| Compound | Theory | Remark | Schottky barrier height for electrons [eV] |
|---|---|---|---|
| Co(0001) (P63/mmc)/GaP(110) (F-43m) interface | ML-r2SCAN+rVV10 with HSE06 band edges | this method failed a lab check | 1.0 |